Estimates for ideal, clean interfaces

According to ML-estimated r2SCAN+rVV10, gold(110) deposited on Co2MnSi(110) has an ideal work of separation (W_sep) of 3 J m-2.